Machine-learning estimates, not calculations

1. TaO₂ (110) on top of TaIr₃ (100): ML-r2SCAN+rVV10 work of separation 2.87 J/m²
2. NdCd (100) on top of CaF₂ (111): ML-r2SCAN+rVV10 (remark: this method failed a lab check: work of separation) work of separation 0.52 J/m²
3. ZnSe (110) on top of ZnGa₂Te₄ (100): ML-r2SCAN+rVV10 work of separation 0.17 J/m²
4. HfB₁₂ (100) on top of Ta₃Al₂C (100): ML-r2SCAN+rVV10 work of separation 5.13 J/m²
5. CuMnAs (100) on top of hexagonal BN (0001): ML-r2SCAN+rVV10 (remark: this method failed a lab check: work of separation) work of separation 0.35 J/m²
6. P-6m2 LiPd(10-11) on Imm2 SrSi6N8(100): ML-r2SCAN+rVV10 (remark: this method failed a lab check: work of separation) work of separation 2.39 J/m²
7. Cmcm CaAg(010) on P6/mmm NbAu2(10-11): ML-r2SCAN+rVV10 work of separation 2.13 J/m²
8. SrNbO₃ (100) on top of NaTmS₂ (101̄4): ML-r2SCAN+rVV10 (remark: this method failed a lab check: work of separation) work of separation 1.71 J/m²
9. Tc (0001) on top of TbAs (100): ML-r2SCAN+rVV10 work of separation 2.45 J/m²
10. ScSi (111) on top of Y₅Si₃ (101̄0): ML-r2SCAN+rVV10 work of separation 2.44 J/m²
11. Pd (111) on top of Mo₃Ga (110): ML-r2SCAN+rVV10 work of separation 4.74 J/m²
12. Ti₃AlN (100) on top of B₁₃C₂ (011̄5): ML-r2SCAN+rVV10 work of separation 3.81 J/m²
13. CaNb₂O₆ (010) on top of CaF₂ (110): ML-r2SCAN+rVV10 work of separation 1.04 J/m²
14. K₂PdCl₆ (110) on top of CsCl (110): ML-r2SCAN+rVV10 work of separation 0.22 J/m²
15. LiGa (100) on top of Mo (100): ML-r2SCAN+rVV10 work of separation 3.8 J/m²
16. F-43m AlSb(111)B on R-3m B(10-11): ML-r2SCAN+rVV10 work of separation 1.99 J/m²